{"formula": "Li2Mo3Se4", "sg": "P1", "case": "Se on Li's site", "xc": "ML-r²SCAN+rVV10 with HSE06 band edges", "remark": "further charges may be stable", "donor level (1+/0) above E_v [eV]": 0.73}
{"formula": "Al₂As₃K₃", "sg": "No. 11", "case": "barium incorporated on the potassium sublattice (Ba_{K})", "xc": "ML-r²SCAN+rVV10 with HSE06 band edges", "remark": "further charges may be stable", "donor level (1+/0) above E_v [eV]": 2.00}